These calculated values have been blurred a little, so none is exact

Formula  Space group  Case  Method  Remark  (2−/3−) thermodynamic transition level below the conduction band edge [eV]
monoclinic HfO2  P2_1/c, #14  W dopant on a Hf site neighboring the H interstitial (W_Hf–H_i)  approximate DFT-HSE06  some electrons of W_Hf–H_i(-2) may be the host's own; some electrons of W_Hf–H_i(-3) may be the host's own  0.38